Compound & Symmetry & Functional & Remark & Result \\
\hline
interface of AlAs$_{0.9375}$P$_{0.0625}$ with GaAs$_{0.6875}$P$_{0.3125}$, coherently strained to (110)-oriented Ge & - & ML-HSE06 with spin–orbit coupling & this method failed a lab check & E$_v$(AlAs$_{0.9375}$P$_{0.0625}$) - E$_v$(GaAs$_{0.6875}$P$_{0.3125}$) -0.52 eV \\
LaY$_3$Lu$_{12}$O$_{24}$ & #65 & ML-r2SCAN meta-GGA & - & r2SCAN-BTE orientationally averaged lattice thermal conductivity at 300 K in the isotopically pure limit 9.4 W/mK \\